# Machine-learning estimates for known or invented materials (not first-principles results)

[an ML model of the study of adsorption in HSE06+D4 (starting from r2SCAN's structures)] Zn₃BeBa₂P₄ (0001) (P3̄m1, no. 164): NH₃ adsorption energy (HSE06+D4) = -1.03 eV
[ML-DFT-HSE06] BaB2Se4 (P21/c), (120) surface, from the bulk band edges: ionization potential = 5.45 eV
[ML-HSE06 + SOC] In₀.₂₅Al₀.₇₅As₀.₄₃₇₅Sb₀.₅₆₂₅/In₀.₁₂₅Al₀.₅Ga₀.₃₇₅As₀.₂₅Sb₀.₇₅, coherently strained to (001)-oriented InAs (remark: this method failed a lab check): ΔE_c (second layer relative to the first layer) = -0.09 eV
[ML-r2SCAN on a learned potential's paths] Ta2V3P2 (C2/m), P migration by the vacancy mechanism, path: the easiest: migration barrier E_m = 2.14 eV
[ML-r2SCAN+rVV10] SnBaS₂ (Pm, no. 6) (remark: without LO-TO splitting): highest phonon wavenumber at q = 0 (without LO–TO splitting) = 296 1/cm
[ML-r2SCAN+rVV10 with HSE06 band edges] cubic CoSi₂ (111) contact on zircon-type NbBO₄ (110) (remark: this method failed a lab check): φ_Bn = 0.47 eV
[ML-HSE06 + SOC] AlSb/GaAs0.5Sb0.5 on GaSb(001) (remark: this method failed a lab check): ΔE_v (first layer relative to the second layer) = -0.33 eV
[ML-r2SCAN+rVV10] RbC₆O₆Te₂F₄·6H₂O (P1̄, no. 2): formation energy per atom = -1.13 eV per atom
[ML-r2SCAN+rVV10] amorphous Si₀.₇Al₀.₁₅B₀.₁₅O₁.₃₆₈N₀.₃₂₁ (remark: a learned potential made the glass): formation energy E_f = -2.50 eV per atom
[ML-r2SCAN+rVV10] Na2U3O8 (C2/m): plasma frequency ω_p = 0.54 eV
[ML-HSE06 + SOC] In0.125Al0.6875Ga0.1875N/Mg0.1875Zn0.8125O on AlN(0001) (remark: this method failed a lab check): ΔE_c (second layer relative to the first layer) = -0.51 eV
[ML-DFT-r2SCAN] Ni₅MnSb (P4/mmm, no. 123): bulk modulus = 157 GPa